Estimated by a model fitted to DFT

ML-predicted r2SCAN+rVV10 predicts that P4̄3m Cu₃TaSe₄(100) grown on F4̄3m ZnS(100) has a work of separation of 0.78 J/m².
ML-predicted r2SCAN+rVV10 predicts that Pm-3m YPt3(100) on P4/nmm BiOF(001) (remark: this method failed a lab check: work of separation) has a work of separation of 1.07 J/m².
ML-predicted r2SCAN+rVV10 gives Fm-3m TaN(100) on Pm-3m MgAu(110) a work of separation of 1.87 J/m².
ML-predicted r2SCAN+rVV10 predicts that Rh(001)/HfGeO₄(112) (remark: this method failed a lab check: a work of adhesion's change between two substrates) has a work of separation of 2.11 J/m².
ML-predicted r2SCAN+rVV10 predicts that I4/m Hf₅Te₄(110) grown on P2₁/m ZrTe₃(001) has a work of separation of 0.77 J/m².
ML-predicted r2SCAN+rVV10 predicts that P6/mmm AlB₂(101̄2) grown on Cmcm NiB(010) has a work of separation of 2.69 J/m².
ML-predicted r2SCAN+rVV10 predicts that Cc Ga₂S₃(010) grown on Fm3̄m SrS(100) has a work of separation of 0.45 J/m².
ML-predicted r2SCAN+rVV10 gives Pnma FeB(210) grown on Pnma SrHfO₃(010) (remark: this method failed a lab check: work of separation) a work of separation of 1.33 J/m².
ML-predicted r2SCAN+rVV10 predicts that P2₁/m HfS₃(001) grown on Pbcn Rh₂O₃(001) has a work of separation of 0.57 J/m².
ML-predicted r2SCAN+rVV10 gives P6₃/mmc Re(0001) grown on Fm3̄m PbS(111) (remark: this method failed a lab check: work of separation) a work of separation of 0.93 J/m².
ML-predicted r2SCAN+rVV10 predicts that Ir(111)/tetragonal zirconia-structured HfO₂(001) (remark: this method failed a lab check: a work of adhesion's change between two substrates) has a work of separation of 1.46 J/m².
ML-predicted r2SCAN+rVV10 predicts that Fm-3m HfC(100) on I4/m Ti5Se4(110) has a work of separation of 1.58 J/m².
ML-predicted r2SCAN+rVV10 predicts that Cmcm ZrSi(010) grown on Pnma YCuS₂(100) (remark: this method failed a lab check: work of separation) has a work of separation of 0.89 J/m².
ML-predicted r2SCAN+rVV10 gives I4/mmm Ba₂ZrS₄(001) grown on R3̄c Fe₂O₃(101̄1) a work of separation of 1.04 J/m².
ML-predicted r2SCAN+rVV10 gives Pm-3m TmMg(100) on Pm-3m TbHg(111) a work of separation of 2.25 J/m².
ML-predicted r2SCAN+rVV10 predicts that F4̄3m HfPdSn(100) grown on Fm3̄m SnTe(100) has a work of separation of 1.85 J/m².
ML-predicted r2SCAN+rVV10 gives R3̄m RbNdSe₂(0001) grown on C2/c YNbO₄(010) a work of separation of 0.27 J/m².
ML-predicted r2SCAN+rVV10 gives R-3m MoB2(01-12) on P63/mmc WB2(10-12) a work of separation of 4.33 J/m².
ML-predicted r2SCAN+rVV10 gives C2/m Ni₃Sn₄(001) grown on P3̄m1 Ag₂F(101̄0) a work of separation of 1.68 J/m².
ML-predicted r2SCAN+rVV10 gives P3̄m1 HfS₂(0001) grown on R3̄m Sb₂Te₂Se(0001) a work of separation of 0.25 J/m².
ML-predicted r2SCAN+rVV10 predicts that Fd3̄m LiZn(110) grown on Imma Zn₂SnO₄(010) [spinel (110)] (remark: this method failed a lab check: work of separation) has a work of separation of 2.95 J/m².
ML-predicted r2SCAN+rVV10 predicts that P3̄m1 ZrTe₂(0001) grown on Cmcm LaRh(001) has a work of separation of 1.31 J/m².
ML-predicted r2SCAN+rVV10 predicts that Fm3̄m Pt(100) grown on Fm3̄m K₂SnCl₆(100) (remark: this method failed a lab check: work of separation) has a work of separation of 0.45 J/m².
ML-predicted r2SCAN+rVV10 predicts that R3̄ CaSnO₃(101̄4) grown on P4̄m2 AlGaAs₂(112) [zincblende (110)] has a work of separation of 1.57 J/m².